Machine-learning estimates for real and hypothetical materials (not first-principles results)

## Be3Ta on amorphous Al2O3 with 2 O/nm² between them
ML-r2SCAN results
remark: a learned potential made the glass; this method failed a lab check
effective work function: 3.86 eV

## Cr3Nb gate on a-HfSiO4
ML-r2SCAN results
remark: a learned potential made the glass; this method failed a lab check
effective work function: 4.11 eV

## La3Si gate on a-HfO2
ML-r2SCAN results
remark: a learned potential made the glass; this method failed a lab check
effective work function: 3.26 eV

## Hf on amorphous HfSiO4
ML-r2SCAN results
remark: a learned potential made the glass; this method failed a lab check
effective work function: 3.89 eV

## Al3Sn gate on a-HfO2
ML-r2SCAN results
remark: a learned potential made the glass; this method failed a lab check
effective work function: 3.52 eV

## CoPd gate on a-SiO2
ML-r2SCAN results
remark: a learned potential made the glass; this method failed a lab check
effective work function: 4.58 eV

## largely disordered NiZr on amorphous Al2O3 with 2 O/nm² between them
ML-r2SCAN results
remark: a learned potential made the glass; this method failed a lab check
effective work function: 3.64 eV

## crystalline TaWN2 gate on a-ZrO2, with 4.5 O/nm² at the interface
ML-r2SCAN results
remark: a learned potential made the glass; this method failed a lab check
effective work function: 4.44 eV

## crystalline Ni3Ti gate on a-HfO2, with 7 O/nm² at the interface
ML-r2SCAN results
remark: a learned potential made the glass; this method failed a lab check
effective work function: 4.51 eV

## largely disordered RuMo gate on a-HfO2, with 4.5 O/nm² at the interface
ML-r2SCAN results
remark: a learned potential made the glass; this method failed a lab check
effective work function: 4.61 eV

## LuSn gate on a-Al2O3, with 4.5 O/nm² at the interface
ML-r2SCAN results
remark: a learned potential made the glass; this method failed a lab check
effective work function: 3.69 eV

## crystalline Al3Mo gate on a-ZrO2
ML-r2SCAN results
remark: a learned potential made the glass; this method failed a lab check
effective work function: 3.69 eV

## crystalline Cu gate on a-ZrO2
ML-r2SCAN results
remark: a learned potential made the glass; this method failed a lab check
effective work function: 4.18 eV

## Ni3Fe gate on a-HfO2
ML-r2SCAN results
remark: a learned potential made the glass; this method failed a lab check
effective work function: 4.27 eV

## LuTa on amorphous HfO2 with 4.5 O/nm² between them
ML-r2SCAN results
remark: a learned potential made the glass; this method failed a lab check
effective work function: 3.39 eV

## Zr3Ba on amorphous Al2O3
ML-r2SCAN results
remark: a learned potential made the glass; this method failed a lab check
effective work function: 3.27 eV

## Pt3W gate on a-Al2O3
ML-r2SCAN results
remark: a learned potential made the glass; this method failed a lab check
effective work function: 5.01 eV

## crystalline Hf3Ti on amorphous Al2O3
ML-r2SCAN results
remark: a learned potential made the glass; this method failed a lab check
effective work function: 3.59 eV

## ZrOs on amorphous Al2O3
ML-r2SCAN results
remark: a learned potential made the glass; this method failed a lab check
effective work function: 3.66 eV

## Tc3W gate on a-ZrO2, with 7 O/nm² at the interface
ML-r2SCAN results
remark: a learned potential made the glass; this method failed a lab check
effective work function: 4.73 eV

## VZn gate on a-Al2O3
ML-r2SCAN results
remark: a learned potential made the glass; this method failed a lab check
effective work function: 3.88 eV

## AlCr gate on a-ZrO2
ML-r2SCAN results
remark: a learned potential made the glass; this method failed a lab check
effective work function: 3.65 eV

## Sn3Ni gate on a-Al2O3, with 7 O/nm² at the interface
ML-r2SCAN results
remark: a learned potential made the glass; this method failed a lab check
effective work function: 5.09 eV

## Ta3In gate on a-HfO2, with 7 O/nm² at the interface
ML-r2SCAN results
remark: a learned potential made the glass; this method failed a lab check
effective work function: 4.11 eV

## largely disordered Be3Ni gate on a-ZrO2
ML-r2SCAN results
remark: a learned potential made the glass; this method failed a lab check
effective work function: 3.76 eV

## Pb3Mo gate on a-HfSiO4
ML-r2SCAN results
remark: a learned potential made the glass; this method failed a lab check
effective work function: 4.23 eV

## Ba3Ni gate on a-Al2O3
ML-r2SCAN results
remark: a learned potential made the glass; this method failed a lab check
effective work function: 3.23 eV

## InPt gate on a-SiO2
ML-r2SCAN results
remark: a learned potential made the glass; this method failed a lab check
effective work function: 4.03 eV

## largely disordered Tc3Pb gate on a-HfO2
ML-r2SCAN results
remark: a learned potential made the glass; this method failed a lab check
effective work function: 4.27 eV

## Ga3Ba gate on a-HfO2, with 2 O/nm² at the interface
ML-r2SCAN results
remark: a learned potential made the glass; this method failed a lab check
effective work function: 3.52 eV

## Re3Ir gate on a-HfO2
ML-r2SCAN results
remark: a learned potential made the glass; this method failed a lab check
effective work function: 4.27 eV

## crystalline TaV gate on a-HfO2
ML-r2SCAN results
remark: a learned potential made the glass; this method failed a lab check
effective work function: 3.81 eV